crystal; symmetry; method; Weiss temperature θ_W [K]
orthorhombic Li2CoAsO4F; No. 62; ML-r2SCAN+U; -23